Calculated results with some random noise added

Q: What does approximate HSE06 give for the P_{Te}–Hᵢ center in zinc telluride (ZnTe)?
A: The E_b for P_{Te}⁻ + Hᵢ⁺ ⇌ (P_{Te}–Hᵢ)⁰ (positive if bound) is 1.76 eV.

Q: What does approximate HSE06 give for the B_{C}–Ge_{Si} center in 4H-carborundum in No. 186?
A: The E_b for B_{C}⁰ + Ge_{Si}⁰ ⇌ (B_{C}–Ge_{Si})⁰ (positive if bound) is 0.33 eV.

Q: What does approximate HSE06 give for the Ga_{In}–V_{O} center in bixbyite indium sesquioxide?
A: The E_b for neutral pair from neutral constituents (positive if bound) is 0.3 eV.

Task: estimate the approximate HSE06 result for Bi on Ge's site next to interstitial O in diamond-cubic Ge in Fd-3m (remark: the host may rearrange around Bi_Ge–O_i(-1)).
Answer: E_b for Bi_{Ge}⁺ + Oᵢ⁰ + 2 e⁻ ⇌ (Bi_{Ge}–Oᵢ)⁻ (positive if bound) -0.52 eV